Estimated by a model fitted to DFT

Si3N4 in P63/m, Zn atom at an interstitial site [0], β-phase by ML-r2SCAN => hopping barrier for long-range diffusion 0.14 eV
alpha-quartz SiO2 in P3221, single Si vacancy paired with the H_i defect at nearest-neighbour distance by ML-HSE06 (remark: shallow levels aren't counted) => location of ε(-2/-3) above the valence band edge 5.36 eV
ferroelectric orthorhombic HfO2, defect pair of vanadium in an interstitial position and N in an interstitial position by ML-HSE06 (remark: shallow levels aren't counted) => transition level ε(3-/4-) measured down from the CBM 0.22 eV
Hf0.5Zr0.5O2 in hafnia's polar orthorhombic form, with Hf and Zr in alternate (001) planes, Ge on Hf's site next to W on Hf's site by ML-estimated HSE06 (remark: shallow levels aren't counted) => transition level for -2/-3 relative to the VBM 4.98 eV
silicon, Na_i interstitial beside an extra, interstitial carbon atom by ML-HSE06 (remark: shallow levels aren't counted) => ε(+1/0) above the valence band maximum 0.59 eV
SiGe, ordered as zinc blende (the real alloy is random), complex of nitrogen substituting for germanium and phosphorus substituting for germanium by ML-predicted HSE06 (remark: shallow levels aren't counted) => thermodynamic +1/0 level above the valence band 0.3 eV
4H-SiC, substitutional Ca on the Si site immediately neighbouring Sn at a site normally held by C by surrogate HSE06 => binding energy (positive if they attract) (Ca_Si(+1) + Sn_C(+2) → Ca_Si–Sn_C(+3)) 2.08 eV
wurtzite GaN, one Sr atom in place of a host Ga atom next to one Sr atom in place of a host Ga atom by estimated HSE06 (remark: shallow levels aren't counted) => energy of the +1/0 transition below the conduction band bottom 2.7 eV
zinc-blende AlAs, Co at an interstitial site and an extra F atom between lattice sites on neighbouring sites by ML-predicted HSE06 => binding energy for Co_i(+1) + F_i(+1) → Co_i–F_i(+2) -0.1 eV
wurtzite ZnO, C on the O site next to a Ti_Zn substitution by ML-estimated HSE06 => complex binding energy for total charge +1 1.67 eV
β-Ga2O3, As on O's site next to W on Ga's site by ML-estimated HSE06 (remark: shallow levels aren't counted) => energy of the +4/+2 transition above the valence band top 1.05 eV
bulk 2H-WS2, first-neighbour pair formed by one Se atom in place of a host S atom and one Ga atom in place of a host S atom by surrogate HSE06 => E_B (neutral) 0.14 eV
zinc-blende InP, nearest-neighbor pair of tungsten replacing an indium atom and hafnium at an indium site by surrogate HSE06 => binding energy of the +4 complex -0.89 eV
bixbyite Y2O3, calcium atom occupying an yttrium site paired with interstitial nickel by ML-estimated HSE06 => energy released by the reaction Ca_Y(-1) + Ni_i(+1) → Ca_Y–Ni_i(0) 0.56 eV
diamond, Pt_C substitutional defect directly beside the Zr_C substitutional defect by surrogate HSE06 => pair binding energy at total charge +2 2.53 eV
tetragonal ZrO2, diffusing Fe interstitials in charge state +3 by surrogate r2SCAN => long-range migration barrier 1.93 eV
bixbyite In2O3 in Ia-3, Na in place of one In atom next to interstitial N by ML-predicted HSE06 (remark: shallow levels aren't counted) => ε(+2/+1) referenced to the valence band edge 0.18 eV
cubic Sc2O3, Sn on Sc's site next to a vacancy of O by ML-estimated HSE06 => binding energy (positive if they attract) (between neutral defects) 1.78 eV
2H-MoS2 in P63/mmc, La_Mo substitutional defect as a nearest neighbour of one P atom in place of a host S atom by ML-estimated HSE06 => binding energy with pair and constituents neutral 1.1 eV
theta-Al2O3 in C2/m, N_O substitutional defect paired with the Re-on-Al substitution at nearest-neighbour distance by surrogate HSE06 => binding energy (positive if they attract) (Fermi level at the valence band's top) -1.87 eV
anatase TiO2 in I41/amd, Hf on Ti's site next to Y on Ti's site by estimated HSE06 => charge-neutral pair binding energy -0.06 eV
BAs in F-43m, Ta atom at an interstitial site with charge +3, zinc-blende by ML-estimated HSE06 => diffusion barrier 2.57 eV
cubic BN, first-neighbour pair formed by Li on the B sublattice and O substituting for N by ML-HSE06 => binding energy with the Fermi level at the conduction band's bottom 2.38 eV
sphalerite (ZnS), Cl atom occupying a S site paired with a Mn atom at an interstitial site by ML-predicted HSE06 => complex binding energy for total charge +3 -0.95 eV